- KNiVO4 (space group R-3): ML-r²SCAN shifted to the HSE06 gap index of refraction n for 589 nm light 2.0
- P10F16Cl2N4 (space group C2/c): ML-r²SCAN+rVV10 shifted to the HSE06 gap index of refraction n for 589 nm light 1.7
- YbFe4Si6Tc6 (space group P21/m): ML-DFT (r2SCAN) hyperbolic spectral bandwidth Δ(ħω) 0.00 eV
- R-3m PtCoO2(0001) on P42/mnm ZnF2(100): ML-r²SCAN+rVV10 with HSE06 band edges (remark: this method failed a lab check) hole injection barrier 4.2 eV